Output of a DFT surrogate for real and hypothetical materials (not simulated directly).

| Formula | Symmetry | Case | Theory | Remark | Result |
|---|---|---|---|---|---|
| Ca2Ag9Au | No. 65 | - | ML-r2SCAN | - | resistivity ρ at 300 K 8.0 μΩ cm |
| Cs2KScCF10 | No. 164 | - | ML-r2SCAN | without LO-TO splitting | highest phonon wavenumber at q = 0 (without LO–TO splitting) 1132 cm^-1 |
| Al2In2Co3Ni3Ge6 | No. 166 | - | ML-r2SCAN | - | shear modulus of elasticity 58 GPa |
| Mg3V2O8 | No. 64 | - | ML-r2SCAN0 | without LO-TO splitting | highest phonon wavenumber at q = 0 (without LO–TO splitting) 961 cm^-1 |
| Nb3CoGa2(101) | No. 123 | - | ML-r2SCAN | - | surface formation energy 2.15 J/m^2 |
| Zr | No. 191 | dilute solid solution of scandium | ML-r2SCAN | - | dissolution energy from the elemental solute -0.03 eV |
| interface of In0.8125Ga0.1875As0.6875P0.3125 with Al0.75In0.25As on GaAs(001) | - | - | ML-HSE06 + spin-orbit coupling | this method failed a lab check | band offset CBM(In0.25Al0.75As) − CBM(In0.8125Ga0.1875As0.6875P0.3125) 0.63 eV |
| Ti6NBi | No. 166 | - | ML-r2SCAN | - | predicted VBM–CBM gap 0.00 eV |